Q: What does ML-r2SCAN with HSE06 band edges give for the point defect H(i) in Ag2BeSiS4 (I-4) (in the growth regime where the defect forms most readily) (remark: further charges may be stable)?
A: The formation energy ΔEf with the Fermi level at the center of the bandgap is 1.97 eV.

Task: estimate the ML-r2SCAN with HSE06 band edges result for the point defect V(Ca) in Ca2HfO4 (Pbca) (in the growth regime where the defect forms most readily) (remark: further charges may be stable).
Answer: formation energy ΔEf with the Fermi level at the center of the bandgap 0.36 eV

Task: estimate the ML-r2SCAN with HSE06 band edges result for the point defect H(i) in Ac2O3 (Ia-3) (in the growth regime where the defect forms most readily) (remark: further charges may be stable).
Answer: formation energy ΔEf with the Fermi level at the center of the bandgap 0.40 eV

Task: estimate the ML-r2SCAN with HSE06 band edges result for the point defect Gd(Ba) in Ba3W2O9 (R-3c) (in the growth regime where the defect forms most readily) (remark: further charges may be stable).
Answer: formation energy ΔEf with the Fermi level at the center of the bandgap 0.23 eV

Task: estimate the ML-r2SCAN with HSE06 band edges result for the point defect V(P) in Ac2P3N7 (C2/c) (in the growth regime where the defect forms most readily) (remark: further charges may be stable).
Answer: formation energy ΔEf with the Fermi level at the center of the bandgap 5.77 eV

Task: estimate the ML-r2SCAN+rVV10 with HSE06 band edges result for the point defect H(i) in P-Cu2MoS4 (in the growth regime where the defect forms most readily) (remark: further charges may be stable).
Answer: formation energy ΔEf with the Fermi level at the center of the bandgap 1.48 eV

Task: estimate the ML-r2SCAN+rVV10 with HSE06 band edges result for the point defect Ni(Bi) in Bi2S3 (Pnma) (in the growth regime where the defect forms most readily) (remark: further charges may be stable).
Answer: formation energy ΔEf with the Fermi level at the center of the bandgap 1.22 eV

Q: What does ML-r2SCAN with HSE06 band edges give for the point defect Se(i) in CaHfSe3 (Pnma) (in the growth regime where the defect forms most readily) (remark: further charges may be stable)?
A: The formation energy ΔEf with the Fermi level at the center of the bandgap is 1.62 eV.